Predictions of a model fitted to DFT for materials that may not exist (not calculations)

With ML-r2SCAN with HSE06's shift, we obtain for a-Te77Na23 (remark: a learned potential made the glass; this method failed a lab check) a predicted Tauc gap of 0.8 eV.

Calculations on cubic NdSb (100) on top of monoclinic Bi2In4S9 (100) with ML-r2SCAN+rVV10 (remark: this method failed a lab check) yield a work of separation W_sep of 0.5 J m-2.

With ML-DFT-HSE06, we obtain for KNa2PS4 (P-421c) a predicted Eg of 3.5 eV.

Calculations on a-Si0.43Ta0.29Hf0.28O0.86N0.86 with ML-DFT-r2SCAN (remark: a learned potential made the glass) yield a zero-frequency dielectric constant of 15.

With ML-HSE06 + SOC, we obtain for a Ga0.6875In0.3125As/Ga0.3125Al0.6875As heterostructure, pseudomorphic on GaAs(001) (remark: this method failed a lab check) a conduction band offset of Al0.6875Ga0.3125As with respect to In0.3125Ga0.6875As of 0.6 eV.

With an ML model of the study of adsorption in HSE06 (starting from r2SCAN's structures), we obtain for the (11-21) surface of HfIn2 (P6222) an adsorption energy E_ads of H at the HSE06 level of -0.8 eV.

Calculations on the tetragonal zirconia-structured ZrO2 (101)/Zr (0001) interface with ML-r2SCAN+rVV10 with HSE06 band edges yield an electron barrier height of 1.1 eV.

Calculations on La hopping between interstitial positions in La5Ir2Au (I4/mcm, #140) (path: the easiest) with ML-r2SCAN on a learned potential's paths yield an E_mig of 0.2 eV.

With ML-r2SCAN+rVV10 with HSE06 band edges, we obtain for Cc Cu2GeS3(010) on F-43m AlAs(110) a valence band offset of Cu2GeS3 with respect to AlAs of 0.4 eV.

With an ML model of a dielectric-dependent hybrid + SOC, we obtain for SrSnO3/SrTi0.75Ge0.25O3 on NaTa0.25Nb0.75O3(001) (remark: this method failed a lab check) a valence band offset of SrSnO3 with respect to SrTi0.75Ge0.25O3 of -1.0 eV.

Calculations on TiS/Si (110) with ML-r2SCAN with HSE06 band edges (remark: this method failed a lab check) yield an electron barrier height of 0.4 eV.

Calculations on a-ZrO2-TiO2-BaO (molar ratio 59:35:6) with ML-r2SCAN+rVV10 (remark: a learned potential made the glass) yield a per-atom formation energy of -3.5 eV per atom.

With ML-DFT-HSE06, we obtain for Ag6Hg3Te3Cl5F22 (Pnma, #62) an ε∞ of 3.3.

With ML-HSE06 + SOC, we obtain for Cd0.875Mg0.125Se/Zn0.4375Mg0.5625Te on Hg0.125Cd0.875Te(001) (remark: this method failed a lab check) a valence band offset of Cd0.875Mg0.125Se with respect to Zn0.4375Mg0.5625Te of -0.3 eV.

With ML-DFT-r2SCAN, we obtain for Hf2TiO6 (P21/c, #14) a G of 85 GPa.

Calculations on RbCeAlS4 (P21/c, #14) with ML-r2SCAN+rVV10 (remark: without LO-TO splitting) yield a highest optical phonon frequency at Γ of 493 cm⁻¹.